To the reader: each result here is what a machine-learned model estimates the named functional would give, not a calculation or measurement. Some random noise has been added.

If ML-predicted r2SCAN is used for Ta(110) deposited over Si at 1.00 monolayer coverage on MoSi-terminated Mo₃Si(001) (remark: not checked against measurements), the resulting relaxed separation energy per unit area is 2.99 J m-2.
Property: relaxed work of separation (cost per unit area of detaching the film, with the impurity on the more favourable face); system: an interface holding 5.6 Si atoms per square nanometre between Fe(110) and TiN(001) (remark: this method has passed no lab check, and failed one on pairs that react); ML-predicted r2SCAN+rVV10 value: 2.2 J m-2.
[ML-predicted r2SCAN+rVV10] The relaxed separation energy per unit area for the Pd(111)/MgAl₂O₄(001) stack with 3.8e14 atoms/cm² of N between the layers (remark: this method failed a lab check: a work of adhesion's change between two substrates) is about 0.7 J m-2.
For reference, the ML-predicted r2SCAN+rVV10 relaxed film-substrate work of separation for a film of Pd(111) on ZnO(101̄0) with 13.9 atoms/nm² of Mn at the interface (remark: this method failed a lab check: a work of adhesion's change between two substrates) is 2.8 J m-2.
In the ML-predicted r2SCAN+rVV10 description of W(110) in contact with YF₃(001) across an interface containing 1.0e15 B atoms per square centimetre (remark: this method failed a lab check: a work of adhesion's change between two substrates), the work of separation (relaxed, with the impurity staying on whichever surface gives the lower energy) is 0.6 J m-2.
ML-predicted r2SCAN relaxed separation work (lower of the values for leaving the impurity on the film or on the substrate) for the Rh(001)/PdCoO₂(011̄2) interface with Si at a coverage of 0.58 ML (remark: not checked against measurements): about 2.23 J m-2.
If you need the relaxed separation work (lower of the values for leaving the impurity on the film or on the substrate) for the interface between TiN(001) and baddeleyite-structured HfO₂(111) containing H at 2.1 atoms per nm² (remark: this method failed a lab check: a work of adhesion's change between two substrates), ML-predicted r2SCAN+rVV10 gives 0.83 J m-2.
The impurity-modified work of separation obtained with ML-predicted r2SCAN for Cu(111) deposited over 13.4 atoms/nm² of H on corundum-structured In₂O₃(011̄2) (remark: not checked against measurements) is 0.9 J m-2.
ML-predicted r2SCAN separation energy per unit area (after relaxation, impurity kept on the side that minimizes the energy) for Na(110) on SnO(001) with N at 0.33 monolayer coverage between them (remark: not checked against measurements): 0.6 J m-2.
For the Tl(0001)/BaWO₄(001) boundary decorated with 6.3 P atoms per square nanometre (remark: not checked against measurements), the relaxed adhesion energy (work per area to split the interface, minimized over which surface keeps the impurity) expected from ML-predicted r2SCAN is 0.1 J m-2.
Going by ML-predicted r2SCAN, the relaxed work of separation (impurity left on the energetically preferred surface) for an interface holding 2.3e14 F atoms per square centimetre between Pd(001) and baddeleyite-structured HfO₂(1̄11) (remark: not checked against measurements) should be 1.04 J m-2.
The ML-predicted r2SCAN+rVV10 prediction for the relaxed separation work of a layer of Co(0001) on a substrate of La₂SiO₅(100) with Cr at 7.6 atoms per nm² sandwiched between them (remark: this method failed a lab check: a work of adhesion's change between two substrates) is 1.5 J m-2.
The entry for Ag(001) deposited over 3.8 Mn atoms per square nanometre on Pd₂Si(112̄1) (remark: not checked against measurements) records the ML-predicted r2SCAN relaxed interfacial work of separation as about 2.2 J m-2.
For the interfacial work of separation of polar orthorhombic hafnia-structured HfO₂(110) covered first with C at 1/4 monolayer coverage and then with Ta(110) (remark: this method failed a lab check: a work of adhesion's change between two substrates), ML-predicted r2SCAN+rVV10 yields 2.2 J m-2.
The ML-predicted r2SCAN data give the work of separation after relaxation for a layer of Pd(111) on a substrate of polar orthorhombic hafnia-structured HfO₂(210) with 7.0e14 atoms/cm² of F sandwiched between them (remark: not checked against measurements) as about 1.0 J m-2.
In ML-predicted r2SCAN+rVV10, the relaxed separation energy per unit area associated with Ba(110) deposited over H at an areal density of 7.1 nm^-2 on TaN-terminated Ta₂N(101̄1) (remark: this method has passed no lab check, and failed one on pairs that react) is about 1.93 J m-2.
